Machine-learning estimates, not calculations

Compound & Functional & Remark & Work of separation [J/m^2] \\
\hline
PtSb(10-10)/La$_2$O$_2$Se(0001) & ML-estimated r²SCAN+rVV10 & this method failed a lab check: work of separation & 0.48 \\